# Approximate values from a learned model for known or invented materials (not simulated directly)

formula, symmetry, functional, remark, result
Ti2PtAl, P4/mmm, ML-GGA-PBEsol, -, modulus of rigidity (G) 63 GPa
Ta3TiCrN5, P4mm, ML-r²SCAN, -, electrical resistivity at 300 K 32.4 μΩ cm
P-4m2 CdZnTe2(100) [zincblende (110)] on F-43m InP(110), -, ML-r2SCAN+rVV10 with HSE06 band edges, -, hole barrier from the film into the substrate 0.25 eV
"interface of KTaxSb1−xO3 (x = 0.5) with calcium metagermanate, strained to LaAlO3 (001)", -, an ML model of a dielectric-dependent hybrid+SOC, this method failed a lab check, hole barrier from the first layer into the second layer -0.34 eV